formula; method; remark; ΔEv (Cd0.625Mg0.375Te relative to Hg0.3125Mg0.6875Te) [eV]
Cd0.625Mg0.375Te/Hg0.3125Mg0.6875Te interface on CdTe(001); ML-HSE06+SOC; this method failed a lab check; 0.01